Estimates, from a fitted model

Columns: ML-estimated E_g [electron-volts]; ML-estimated bulk modulus [GPa]; ML-estimated θ_D [K]
Li₀.₅Ge₀.₉₈Si₀.₀₂Pb₁.₇₅S₄: 2.0, 34.1, 200
Nd₄Si₃S₁₂: 3.0, 55, 290
KIn₀.₉₄Ga₀.₀₆SnSe₄: 2.0, 17.4, 150
K0.08Tl0.92S: 1.3, 25.4, 140
Pd₃BaO₄: 0.41, 149, 350
BaBr₀.₇I₀.₃F: 6.0, 40.2, 210
CaK₆Se₂S₂O₁₄: 5.5, 31.0, 300
CaFe₂H₇Pd: 1.9, 62, 420
RbYbTe2: 1.6, 31.8, 150
Sn₀.₆₂Ca₀.₃₈Se: 1.1, 49.3, 230
MgY₂O₄: 5.9, 136, 530
CsSn₀.₂₁Ge₀.₇₉Br₃: 2.3, 14.5, 140
Ag₀.₀₂In₀.₉₈Te: 0.44, 30.2, 160
Nb₀.₉₉V₀.₀₁Fe₁.₃₉₂Se₃: 0.23, 52, 230
Dy₂Sr₃Sb₄S₁₆: 1.9, 38.4, 240
CsPO₃: 7.3, 23.6, 230